Values estimated by a neural network for real and hypothetical materials (not calculations):

P63/mmc La(0001) on P213 RuSi(110) by ML-r²SCAN+rVV10 with HSE06 band edges (remark: this method failed a lab check) => φ_Bn 0.44 eV
B2 HoHg(110)/PbBO3(111) [C2/m] interface by ML-r²SCAN+rVV10 with HSE06 band edges (remark: this method failed a lab check; 4f levels left out) => φ_Bn 0.32 eV
hexagonal Zr(10-10)/cubic ScN(100) interface by ML-r²SCAN+rVV10 with HSE06 band edges (remark: this method failed a lab check) => φ_Bn -0.07 eV
I41/amd Sn(100) on C2/c Ta2O5(100) by ML-r²SCAN+rVV10 with HSE06 band edges (remark: this method failed a lab check) => φ_Bn 0.35 eV
Fd-3m ZrW2(110) on P63mc GaN(10-10) by ML-r²SCAN+rVV10 with HSE06 band edges (remark: this method failed a lab check) => φ_Bn 0.88 eV
3C-Ag(100)/trigonal MgO2H2(0001) interface by ML-r²SCAN+rVV10 with HSE06 band edges (remark: this method failed a lab check) => φ_Bn 4.53 eV
rhombohedral Y2C(0001)/cubic BP(110) interface by ML-r²SCAN+rVV10 with HSE06 band edges (remark: this method failed a lab check) => φ_Bn 1.26 eV
body-centered cubic Nb(110)/orthorhombic La4O4Se3(100) interface by ML-r²SCAN+rVV10 with HSE06 band edges (remark: this method failed a lab check) => φ_Bn 0.49 eV
Fm-3m ErAs(100) on C2/m BiS2(10-1) by ML-r²SCAN+rVV10 with HSE06 band edges (remark: this method failed a lab check; 4f levels left out) => φ_Bn 0.36 eV
cubic LaSe(100)/hexagonal SrAgP(10-12) interface by ML-r²SCAN+rVV10 with HSE06 band edges (remark: this method failed a lab check) => φ_Bn 0.48 eV
face-centered cubic Au(111)/orthorhombic GeF2(011) interface by ML-r²SCAN+rVV10 with HSE06 band edges (remark: this method failed a lab check) => φ_Bn 2.70 eV
face-centered cubic Al(111)/orthorhombic TaVO5(100) interface by ML-r²SCAN+rVV10 with HSE06 band edges (remark: this method failed a lab check) => φ_Bn 0.05 eV